## a-Y-B-Ta-O (cation ratio Y:B:Ta = 39:32:29)
ML-r²SCAN+rVV10 results
remark: a learned potential made the glass
density: 5.59 g/cm³

## amorphous Hf53Ge19Nb17Si11 oxide
ML-r²SCAN+rVV10 results
remark: a learned potential made the glass
density: 6.61 g/cm³

## a-(Lu0.85Y0.15)2O3
ML-r²SCAN+rVV10 results
remark: a learned potential made the glass
density: 8.64 g/cm³

## a-Si33.7Ca3.7O45.7N16.9
ML-r²SCAN+rVV10 results
remark: a learned potential made the glass
density: 2.57 g/cm³

## amorphous Sn63Ni37 oxynitride with 11% N
ML-r²SCAN+rVV10 results
remark: a learned potential made the glass
density: 6.41 g/cm³

## amorphous In49Ca30Ga21 oxide
ML-r²SCAN+rVV10 results
remark: a learned potential made the glass
density: 5.44 g/cm³

## amorphous Au81In19 oxide
ML-r²SCAN+rVV10 results
remark: a learned potential made the glass
density: 8.56 g/cm³

## niobium-phosphorus amorphous alloy (82 at.% Nb and 18 at.% P)
ML-DFT (r2SCAN) results
remark: a learned potential made the glass
density: 7.75 g/cm³